ML-HSE06 hybrid DFT gives F on O's site in Li7TaO6 [R3] (remark: further charges may be stable) a donor level (1+/0) above E_v of 5.2 eV.

ML-r2SCAN+rVV10 gives a-Zr0.69Al0.31O1.845 (remark: a learned potential made the glass) an energy of formation of -3.5 eV per atom.